Estimated by a model fitted to DFT

| Formula | Symmetry | System | Method | Remark | Result |
|---|---|---|---|---|---|
| zinc-blende SiGe | F-43m | nearest-neighbor pair of substitutional Zn on the Si sublattice and Sn substituting for Ge, an ordered alloy | estimated HSE06 | shallow levels aren't counted | (0/-1) level measured from the valence band maximum 0.17 eV |
| ZrSiO4 | I41/amd | Re interstitial in charge state +3, zircon-type | ML-estimated HSE06 | - | migration barrier 1.31 eV |
| monoclinic HfO2 | P21/c | first-neighbour pair formed by the Ba_Hf substitutional defect and the Re-on-Hf substitution | ML-predicted HSE06 | shallow levels aren't counted | -1/-2 thermodynamic level (from VBM) 4.22 eV |
| ZrO2 | P42/nmc | gallium hopping via vacancies, tetragonal, on O's site, paired with a vacancy of O, charge +1 | estimated r2SCAN | - | diffusion barrier 2.46 eV |
| GaN | P63mc | Fe interstitial in the +3 charge state, wurtzite | ML-HSE06 | - | long-range migration barrier 1.59 eV |
| 3C-SiC | - | C-site F with an adjacent C vacancy [0] | ML-r2SCAN | - | kinetic barrier to long-range diffusion 3.92 eV |
| bulk 2H-MoS2 | - | F at an interstitial site immediately neighbouring the Ag_Mo substitutional defect | surrogate HSE06 | - | binding energy of the 0 complex 0.5 eV |
| SnO2 | P42/mnm | vacancy-assisted C on O sites (with V_O) in the +2 charge state, rutile | ML-predicted r2SCAN | - | kinetic barrier to long-range diffusion 2 eV |
| fluorite CaF2 | - | In_Ca substitutional defect and the Li interstitial on neighbouring sites | ML-HSE06 | - | binding energy (positive if they attract) (In_Ca(-1) + Li_i(-1) → In_Ca–Li_i(-2)) 0.31 eV |
| Si2N2O | Cmc21 | Al in place of one Si atom paired with Be in place of one Si atom | ML-HSE06 | shallow levels aren't counted | position of the -1/-2 level above the VBM 1.79 eV |
| TaC | Fm-3m | Au migration by the vacancy mechanism, rock-salt, on C's site, paired with a vacancy of C | surrogate r2SCAN | - | migration barrier 3.83 eV |
| zinc-blende InP | F-43m | Zn at a site normally held by In adjacent to interstitial Co | ML-estimated HSE06 | - | neutral-state association energy 1.88 eV |
| InGaZnO4 | P2/m | complex of P substituting for O and one F atom in an interstitial position at nearest-neighbour separation, an ordered alloy | ML-predicted HSE06 | shallow levels aren't counted | location of ε(+5/+4) above the valence band edge 0.32 eV |
| wurtzite ZnO | - | complex of cadmium replacing a zinc atom and an oxygen vacancy | surrogate HSE06 | - | binding energy in the neutral charge state 0.52 eV |
| β-Ga2O3 | - | nearest-neighbour pair of the V_O defect and Mo on the Ga sublattice | estimated HSE06 | - | binding energy associated with Mo_Ga(+1) + v_O(+2) → Mo_Ga–v_O(+3) -0.64 eV |
| rutile GeO2 | - | C_Ge-F_i pair | ML-estimated HSE06 | shallow levels aren't counted | distance of the 0/-1 level below the conduction band 2.15 eV |